Values estimated by a neural network (not calculations).

Q: What does ML-DFT-r2SCAN give for SrY2S4 (space group Pnma)?
A: The largest phonon band gap is 8 1/cm.

Task: estimate the ML-DFT-r2SCAN result for Nb2Ga3GeBMo2 (space group P2).
Answer: largest phonon band gap 133 1/cm